A fitted model's guesses for possibly hypothetical materials (not calculations).

Cd2 Ga2 In3 Li5 Te12 [Pnma], at 300 K; ML-r2SCAN+rVV10; κ_lat without phonon-isotope scattering: 1.5 W/m-K
Ag2MnGeSe4 [Pmn21], at 300 K; ML-r2SCAN+rVV10; κ_lat without phonon-isotope scattering: 0.6 W/m-K
O21 Pb3 Re2 Sb6 [P-4], at 300 K; ML-DFT (r2SCAN); κ_lat without phonon-isotope scattering: 0.8 W/m-K
Al2 Ba1 Ge2 Nd2 O12 Sr1 [Cm], temperature: 300; ML-DFT (r2SCAN); Tr(κL)/3 of the isotopically pure material at 300 K (BTE, r2SCAN functional): 5 W/m-K